Surrogate-model predictions

With surrogate r2SCAN+rVV10, we obtain for P4/nmm PrOCl(001) on Fd-3m ZnAl2O4(100) an interface separation energy of 1.5 J m-2. Calculations on cubic Nb3Al2C(110) on hexagonal BaAgSb(10-10) with surrogate r2SCAN+rVV10 (remark: this method failed a lab check: work of separation) yield an interface separation energy of 1.6 J m-2.